Estimated by a model fitted to DFT

| Formula | Space group | Case | Method | Remark | Result |
|---|---|---|---|---|---|
| monoclinic HfO2 | - | Li_Hf substitutional defect with the Li-on-Hf substitution as its nearest neighbour | ML-HSE06 | - | charge-conserving binding energy for Li_Hf(-1) + Li_Hf(-1) → Li_Hf–Li_Hf(-2) 1.2 eV |
| HfZrO4 | Pc | nearest-neighbour pair of the N_O substitutional defect and Si occupying one Zr site, an ordered alloy | ML-estimated HSE06 | - | energy gain upon N_O(-1) + Si_Zr(0) → N_O–Si_Zr(-1) 0.49 eV |
| hafnon (HfSiO4) | - | Mg-on-Si substitution and the Y_Si substitutional defect side by side | estimated HSE06 | shallow levels aren't counted | transition level above valence band (+2/+1) 0.46 eV |
| silicon | - | Na interstitial and the Na_i defect on neighbouring sites | ML-estimated HSE06 | - | binding energy (positive if they attract) (between neutral defects) -0.03 eV |
| anatase TiO2 | I41/amd | complex of the V_O defect and P on the Ti sublattice at nearest-neighbour separation | ML-HSE06 | - | charge-neutral pair binding energy 0.8 eV |
| germanium | - | As substituting for Ge directly beside K substituting for Ge | ML-predicted HSE06 | shallow levels aren't counted | E(0/-1) − E_VBM 0.45 eV |
| crystalline InGaZnO4, with Ga and Zn ordered in rows | - | H in interstitial configuration, q = -1 | surrogate r2SCAN | - | kinetic barrier to long-range diffusion 1.04 eV |
| 4H-SiC | - | nearest-neighbor pair of an extra, interstitial N atom and a Li_i interstitial | surrogate HSE06 | shallow levels aren't counted | ε(+1/0) − E_V 1.08 eV |
| zinc-blende InP | - | F_P substitution beside chlorine on the phosphorus site | ML-predicted HSE06 | - | charge-neutral pair binding energy 0.73 eV |
| rhombohedral LaAlO3 | R-3c | complex of substitutional As on the Al sublattice and an In atom occupying an Al site | ML-HSE06 | - | binding energy with the Fermi level at the conduction band's bottom 0.1 eV |
| monoclinic Ga2O3 | - | complex of N on the O site and Sb substituting for Ga | estimated HSE06 | - | pair binding energy at total charge +1 1.64 eV |
| Sc2O3 | - | interstitially diffusing Cu, q = +2, bixbyite | ML-r2SCAN | - | migration enthalpy 1.05 eV |